Estimates from a network trained on simulations (not simulated directly):

ML-r2SCAN, quasi-harmonic to first order run on LuBSe₃ (space group No. 2) finished: r2SCAN-calculated average linear thermal expansivity at T = 300 K = 13.1 ppm/K
ML-r2SCAN+rVV10, quasi-harmonic to first order run on C₂InN (space group No. 194) finished: r2SCAN-calculated average linear thermal expansivity at T = 300 K = 9.8 ppm/K
ML-r2SCAN run on iron germanide (Fe₂Ge) (space group No. 123) finished: αV/3 at 300 K = 14.6 ppm/K
ML-r2SCAN, quasi-harmonic to first order run on Y2PdGe3 (space group Fmmm) finished: r2SCAN-calculated average linear thermal expansivity at T = 300 K = 11.7 ppm/K
ML-r2SCAN+U run on Ti8S2NO (space group P2/m) finished: αV/3 at 300 K = 7.9 ppm/K
ML-r2SCAN, quasi-harmonic to first order run on titanium manganese carbide (TiMn₂C₂) (space group No. 15) finished: r2SCAN-calculated average linear thermal expansivity at T = 300 K = 6.9 ppm/K
ML-r2SCAN+rVV10, quasi-harmonic to first order run on potassium yttrium zinc phosphide (KYZn₄P₄) (space group No. 164) finished: r2SCAN-calculated average linear thermal expansivity at T = 300 K = 13.8 ppm/K
ML-r2SCAN, quasi-harmonic to first order run on Ti2SiC (space group P63/mmc) finished: r2SCAN-calculated average linear thermal expansivity at T = 300 K = 7.1 ppm/K
ML-r2SCAN run on calcium beryllium boride (CaBeB₁₄) (space group No. 74) finished: αV/3 at 300 K = 4.2 ppm/K
ML-r2SCAN run on Cu2SeS (space group P3m1) finished: αV/3 at 300 K = 10.8 ppm/K
ML-r2SCAN, quasi-harmonic to first order run on thulium manganese nitride (TmMn₂N₄) (space group No. 63) finished: r2SCAN-calculated average linear thermal expansivity at T = 300 K = 9.2 ppm/K
ML-r2SCAN run on Y₂MnBBi (space group No. 123) finished: αV/3 at 300 K = 11.0 ppm/K
ML-r2SCAN, quasi-harmonic to first order run on niobium iron germanide (Nb₄FeGe) (space group No. 124) finished: r2SCAN-calculated average linear thermal expansivity at T = 300 K = 7.1 ppm/K
ML-r2SCAN, quasi-harmonic to first order run on Sn₃Cu₆ZnTi₂Ta₄ (space group No. 123) finished: r2SCAN-calculated average linear thermal expansivity at T = 300 K = 10.7 ppm/K
ML-r2SCAN, quasi-harmonic to first order run on Li₃Tb₃Sm₁₂Ni₅ intermetallic (space group No. 1) finished: r2SCAN-calculated average linear thermal expansivity at T = 300 K = 12.5 ppm/K
ML-r2SCAN run on ThCr2Si2-type Ir₂YSi₂ finished: αV/3 at 300 K = 7.3 ppm/K
ML-r2SCAN, quasi-harmonic to first order run on beryllium cobalt lanthanum oxide (BeCoLaO₄) (space group No. 91) finished: r2SCAN-calculated average linear thermal expansivity at T = 300 K = 8.5 ppm/K
ML-r2SCAN+rVV10 run on SmHS (space group No. 194) finished: αV/3 at 300 K = 10.0 ppm/K
ML-r2SCAN, quasi-harmonic to first order run on K2Si2Ni10GeSe6 (space group R-3) finished: r2SCAN-calculated average linear thermal expansivity at T = 300 K = 15.9 ppm/K
ML-r2SCAN run on scandium rhodium phosphide (ScRh₃P₂) (space group No. 12) finished: αV/3 at 300 K = 9.0 ppm/K
ML-r2SCAN+rVV10, quasi-harmonic to first order run on CsLaCdTe3 (space group Cmcm) finished: r2SCAN-calculated average linear thermal expansivity at T = 300 K = 20.2 ppm/K
ML-r2SCAN, quasi-harmonic to first order run on EuPaSi2NiIr2 (space group C2/m) finished: r2SCAN-calculated average linear thermal expansivity at T = 300 K = 8.4 ppm/K
ML-r2SCAN, quasi-harmonic to first order run on Y2AuZn16 (space group R3m) finished: r2SCAN-calculated average linear thermal expansivity at T = 300 K = 18.2 ppm/K
ML-r2SCAN, quasi-harmonic to first order run on lanthanum aluminum oxide (La₂Al₃O₁₀) (space group No. 71) finished: r2SCAN-calculated average linear thermal expansivity at T = 300 K = 7.5 ppm/K
ML-r2SCAN run on Ta₃In intermetallic (space group No. 223) finished: αV/3 at 300 K = 7.1 ppm/K
ML-r2SCAN, quasi-harmonic to first order run on C4H5N3 (space group C2/c) finished: r2SCAN-calculated average linear thermal expansivity at T = 300 K = 22.7 ppm/K
ML-r2SCAN run on Ag₂CO₃ (disilver carbonate) (space group No. 15) finished: αV/3 at 300 K = 15.8 ppm/K
ML-r2SCAN, quasi-harmonic to first order run on ordered Mg₀.₂₅Cd₀.₇₅Pd₃ (space group No. 229) finished: r2SCAN-calculated average linear thermal expansivity at T = 300 K = 13.7 ppm/K
ML-r2SCAN+U run on SrMn6O11 (space group P63/mmc) finished: αV/3 at 300 K = 8.9 ppm/K
ML-r2SCAN, quasi-harmonic to first order run on TiNdRuCr intermetallic (space group No. 216) finished: r2SCAN-calculated average linear thermal expansivity at T = 300 K = 11.2 ppm/K
ML-r2SCAN run on ordered TlAs₀.₇₅P₀.₂₅ (space group No. 8) finished: αV/3 at 300 K = 10.2 ppm/K
ML-r2SCAN, quasi-harmonic to first order run on BaY2MgO5 (space group Pmc21) finished: r2SCAN-calculated average linear thermal expansivity at T = 300 K = 10.5 ppm/K